Formula; Symmetry; System; Functional; Remark; Result
Li4VO4F; Cc; -; ML-r2SCAN meta-GGA; -; static dielectric constant ε_0 5.93
thallium gallium sulfide (TlGaS₂); R3̄m, No. 166; diffusion of interstitial thallium, ion charge: 1, path: the easiest; ML-HSE06 on a learned potential's paths; -; migration barrier 0.20 eV
gadolinium hafnium tantalum oxide (GdHf₆TaO₁₆); P1, No. 1; hafnium-on-gadolinium antisite, growth conditions most conducive to defect formation; ML-r²SCAN with HSE06 band edges; further charges may be stable; defect formation energy at mid-gap -1.14 eV
YZrF7; P21; (001) surface; ML-r²SCAN+rVV10; -; ionization potential 10.27 eV
Mg-Pd-Cu compound Mg₃Pd₂Cu; P4/mmm, No. 123; -; ML-r2SCAN meta-GGA; -; average linear thermal expansion coefficient at room temperature 17.0 10⁻⁶/K
ML WSe₂ contacted by Cr(110); -; -; ML-r²SCAN+rVV10; -; unrelaxed separation energy per unit area 1.42 J/m²
amorphous Si74B21P5 oxide; -; -; ML-r²SCAN+rVV10; a learned potential made the glass; E_form -2.85 eV per atom
a-SiO₂/a-HfO₂ interface with Ag–Ba oxide interlayer (cation ratio 50:50); -; -; ML-r2SCAN meta-GGA; "a learned potential made the glass; this method failed a lab check; the HfO2 is largely crystalline"; ΔV_th -1.222 V
NdCsP₄O₁₂; C2/c, No. 15; -; ML-r2SCAN meta-GGA; -; hole effective mass 16.7 m0
Ca₃Ru on top of a-HfO₂, interfacial oxygen 4.5 nm⁻²; -; -; ML-r2SCAN meta-GGA; a learned potential made the glass; unrelaxed interfacial separation energy per unit area 3.02 J/m²
cuprite Cu₂O(110) grown on B2 TbMg(100); -; -; ML-r²SCAN+rVV10; this method failed a lab check; work of separation 4.37 J/m²
Sr2Ni(SeO3)3; P-1; (1-10) surface; ML-r²SCAN+U; -; E_surf 0.39 J/m²
rhombohedral RbDyS₂(0001) covered by orthorhombic Ta₃N₅(001); -; -; ML-r²SCAN+rVV10 with HSE06 band edges; 4f levels left out; valence band discontinuity ΔE_v (positive if higher in Ta₃N₅) -1.78 eV
α-Pt₂Si(100)/orthorhombic InGaN₂(110) [wurtzite (10-10)]; -; -; ML-r²SCAN+rVV10 with HSE06 band edges; this method failed a lab check; Schottky barrier to the conduction band -0.02 eV
titanium nickel boride (TiNiB); Cmcm, No. 63; (131) facet; ML-r2SCAN meta-GGA; -; work function Φ 4.22 eV
AuIrCuIn₉La₂; Imm2, No. 44; -; ML-r2SCAN meta-GGA; -; E_f -0.47 eV per atom